Machine-learning estimates, not calculations

According to ML-estimated r2SCAN+rVV10, Fm-3m Co2MnSi(111) on P63/mcm Sc5Ge3(0001) has a work of separation of 3.66 J/m².
According to ML-estimated r2SCAN+rVV10, P63mc GaN(10-10) on P63/mmc Na3Sb(10-10) has a work of separation of 0.92 J/m².
At the ML-estimated r2SCAN+rVV10 level, Pnma PdGe(011) on P63mc CdBr2(0001) [4H polytype] (remark: this method failed a lab check: work of separation) shows a work of separation of 0.3 J/m².
At the ML-estimated r2SCAN+rVV10 level, CaMg2As2 (0001) with a LaCu2 (0001) overlayer (remark: this method failed a lab check: work of separation) shows a work of separation of 1.65 J/m².
At the ML-estimated r2SCAN+rVV10 level, Bi2Ir2O7 (100) with a HfW2 (100) overlayer shows a work of separation of 5.85 J/m².
According to ML-estimated r2SCAN+rVV10, I4/mmm Ca4P2O(110) on Pc Ag2ZnSiS4(010) has a work of separation of 0.82 J/m².
At the ML-estimated r2SCAN+rVV10 level, I4/mmm TaNi2(001) on P4/mmm TiAlN2(001) [rock salt (100)] shows a work of separation of 3.33 J/m².
At the ML-estimated r2SCAN+rVV10 level, La(111) on Sr-ended SrZrO3(010) (orthorhombic perovskite structure) (remark: this method failed a lab check: a work of adhesion's change between two substrates) shows a work of separation of 1.3 J/m².